RbBi(CO3)2 in C2/c
functional: ML-HSE06 hybrid DFT
electronic part of the relative permittivity (εel): 2.90

Mg22Be7Cd3Te32 in Pm
functional: ML-r2SCAN meta-GGA
r2SCAN-calculated ε_inf: 5.61

Dy3CoO6 in Cmc2_1
functional: ML-r²SCAN and HSE06
electronic part of the relative permittivity (εel): 4.10

V2ZnO4 in I41/amd
functional: ML-r2SCAN meta-GGA
electronic part of the relative permittivity (εel): 5.49

Ca2Al12Bi2PdO25 in C2/c
functional: ML-HSE06 hybrid DFT
electronic part of the relative permittivity (εel): 3.54

Li2BaPbO4 in I-42m
functional: ML-r2SCAN meta-GGA
r2SCAN-calculated ε_inf: 4.04

CoMnCrO4 in P4122
functional: ML-r²SCAN+U and HSE06
electronic part of the relative permittivity (εel): 5.07

potassium hexafluorobromate in R-3m
functional: ML-HSE06 hybrid DFT
electronic part of the relative permittivity (εel): 2.32

MgCd2ZnSe4 in I-4
functional: ML-HSE06 hybrid DFT
electronic part of the relative permittivity (εel): 5.51

Mg3ScN3 in R-3
functional: ML-r2SCAN meta-GGA
electronic part of the relative permittivity (εel): 5.86

Li9La2YS9 in Pmm2
functional: ML-r2SCAN meta-GGA
electronic part of the relative permittivity (εel): 4.65

(CF4)(NOF3) in C2
functional: ML-HSE06 hybrid DFT
electronic part of the relative permittivity (εel): 1.86